compound & symmetry & case & method & remark & result \\
\hline
a-Ge$_{0.8}$Ti$_{0.2}$O$_{1.22}$N$_{0.52}$/4H-SiC & - & - & ML-r2SCAN with hybrid band edges & a learned potential made the glass; this method failed a lab check & conduction band discontinuity (Ge$_{0.8}$Ti$_{0.2}$O$_{1.22}$N$_{0.52}$ relative to 4H-SiC) 0.1 eV \\
Cd$_3$SiO$_5$ (tricadmium silicate) & P4$_2$/mcm & - & ML-r2SCAN+rVV10 & - & static ε$_r$ 14 \\
Cs3Rb3Co2Cl10 & Pnma & - & ML-r2SCAN+U+rVV10 & - & enthalpy of formation -1.9 eV atom⁻¹ \\
AlGa$_2$Ti$_2$ & P4/m & - & ML-DFT (r2SCAN) & - & unscreened plasma frequency 3.3 eV \\
film of monoclinic TaAs$_2$(100) on cubic Ge(111) & - & - & ML-r2SCAN+rVV10 & this method failed a lab check & ideal work of separation (W$_{sep}$) 1.9 J m-2 \\
interface of In$_{0.0625}$Ga$_{0.9375}$As$_{0.5625}$Sb$_{0.4375}$ with GaP$_{0.0625}$As$_{0.9375}$ on a (001) In$_{0.125}$Ga$_{0.875}$As substrate & - & - & ML-HSE06+SOC & this method failed a lab check & valence band offset ΔE$_v$ (positive if lower in GaAs$_{0.9375}$P$_{0.0625}$) 0.6 eV \\
a-Ga$_{0.8}$Mg$_{0.2}$O$_{1.4}$/InAs & - & - & ML-r2SCAN with hybrid band edges & a learned potential made the glass; this method failed a lab check & conduction band discontinuity (Ga$_{0.8}$Mg$_{0.2}$O$_{1.4}$ relative to InAs) 1.5 eV \\
BaSr2SnO5 & Immm & - & ML-DFT (r2SCAN) & - & hole mass 2.3 m0 \\
GdIn$_3$O$_6$ & R-3 & Gd vacancy defect (Vac$_{Gd}$) & ML-hybrid DFT (HSE06) & further charges may be stable & (0/+) charge transition level above the VBM 1.3 eV \\
BaCaF$_6$Ni & Pmmm & - & ML-r2SCAN+U & - & hole mass 17 m0 \\
Ir(001) in contact with NaCl(001) (rock salt type) & - & - & ML-r2SCAN+rVV10 & this method failed a lab check & separation work 0.6 J m-2 \\
Hf$_2$InN$_3$Sc$_2$ & P6$_3$/mmc & - & ML-DFT (r2SCAN) & - & shear modulus of elasticity 120 GPa \\